Approximate values from a learned model for possibly hypothetical materials

amorphous Hf60Mo40 oxide | ML-r2SCAN with HSE06's shift (remark: a learned potential made the glass; this method failed a lab check) | estimated Tauc-plot optical bandgap 3.97 eV
Sc2OS2 (100) surface (C2/m), from the bulk band edges | ML-r2SCAN+rVV10 | IP 6.13 eV
bilayer Ta2LiSe4 | ML-r2SCAN+rVV10 (remark: this method failed a lab check) | interfacial work of separation 0.378 J m⁻²
CuAlTeSe (I2_12_12_1), at 300 K | ML-DFT-r2SCAN | phonon thermal conductivity of the isotopically pure crystal 5.5 W/(m·K)